Formula  Theory  Remark  Energy of formation ΔE$_f$ [eV atom⁻¹]
amorphous Co–Y–Zr alloy (58 at.% Co, 25 at.% Y and 17 at.% Zr)  ML-DFT-r2SCAN  a learned potential made the glass  -0.01
amorphous tantalum silicon hafnium strontium oxide (Si/(Ta+Si+Hf+Sr) = 0.19, Hf/(Ta+Si+Hf+Sr) = 0.18, Sr/(Ta+Si+Hf+Sr) = 0.03)  ML-r²SCAN+rVV10  a learned potential made the glass  -3.14
amorphous tantalum tin titanium oxide (Sn/(Ta+Sn+Ti) = 0.25, Ti/(Ta+Sn+Ti) = 0.17)  ML-r²SCAN+rVV10  a learned potential made the glass  -2.79
amorphous Fe–Al–Cr–B alloy (56 at.% Fe, 25 at.% Al, 8 at.% Cr and 11 at.% B)  ML-DFT-r2SCAN  a learned potential made the glass  0.01
amorphous Zr71Mo9Si20  ML-DFT-r2SCAN  a learned potential made the glass  -0.28
amorphous hafnium niobium lanthanum yttrium oxide (Nb/(Hf+Nb+La+Y) = 0.29, La/(Hf+Nb+La+Y) = 0.1, Y/(Hf+Nb+La+Y) = 0.02)  ML-r²SCAN+rVV10  a learned potential made the glass  -3.49
a-Al–C–N (64 at.% Al, 26 at.% C and 10 at.% N, 1.921 g/cm3)  ML-r²SCAN+rVV10  a learned potential made the glass  -0.03
amorphous titanium zirconium magnesium oxide (Zr/(Ti+Zr+Mg) = 0.32, Mg/(Ti+Zr+Mg) = 0.15)  ML-r²SCAN+rVV10  a learned potential made the glass  -3.40